Estimates, from a fitted model

ML-estimated Debye θ [kelvins]
YCdCu₄: 294
Sr₂Hg: 151
NaHfNb: 205
CuTl0.05Ga0.95Te2: 224
Cs₃Ti₄Mn₃O₁₆: 399
Hf₃InH₁₂N: 347
K₂Ba₃Si₃: 186
BaCu₁.₉Na₀.₁SnS₂Se₂ (P3₂21, No. 154): 237
Ti(MnSi)₆: 688
Ca₀.₉₅Sr₀.₀₅Pd₃P: 233
AuGe3Sr: 258
Ba₀.₆₂Sr₀.₃₈Pb₃: 128
LiPt₂Si: 264
Ca₃Sb: 266
Ga0.07Re3Ge6.93: 425
TmLu₃S₆: 261
LaCuAs₂: 276
La₃Ga₄Rh₄: 212
Pd₀.₉₅Au₀.₀₅: 270
HoRu₄As₁₂: 356
Sr₃.₇₂Tm₀.₂₈Bi₃: 159
PrTlSb: 170
K₅Sr₂O₆: 307
ScInNi: 299